According to ML-HSE06 + SOC, AlP/In0.5Ga0.5P on GaP(001) (remark: this method failed a lab check) has a hole barrier from the first layer into the second of -0.78 eV.
At the ML-r²SCAN with hybrid band edges level, amorphous Si0.6Nb0.4O2.2 on 4H-SiC (remark: a learned potential made the glass; this method failed a lab check) shows an electron barrier of 0.69 eV.
According to ML-r²SCAN, amorphous tungsten magnesium germanium oxide (W0.65Mg0.29Ge0.06O2.36) (remark: a learned potential made the glass) has a static dielectric constant of 9.4.
According to ML-r²SCAN, Pd9CrSe9 (P21/m, no. 11) has a phonon-limited resistivity at 300 K of 97 μΩ cm.